Surrogate-model predictions

Q: What does estimated r2SCAN+rVV10 give for an AuBr(001) [P4$_{2}$/ncm]/SrSi$_{6}$N$_{8}$(100) [Imm2] stack?
A: The work of interfacial separation is 0.39 J/m².

Q: What does estimated r2SCAN+rVV10 give for Pt$_{3}$Sn(111)/WC-ended ζ-Fe2N-type W$_{2}$C(110) (remark: this method has passed no lab check, and failed one on pairs that react)?
A: The work of separation (WoS) is 3.73 J/m².

Q: What does estimated r2SCAN+rVV10 give for a Ba$_{2}$Bi$_{2}$O$_{5}$(100) [P2$_{1}$/c]/FeAs$_{2}$(001) [Pnnm] stack?
A: The work of interfacial separation is 1.02 J/m².

Task: estimate the estimated r2SCAN+rVV10 result for a Hf(10-11) [P6$_{3}$/mmc]/FeNi$_{3}$(111) [Pm-3m] stack.
Answer: work of interfacial separation 4.45 J/m²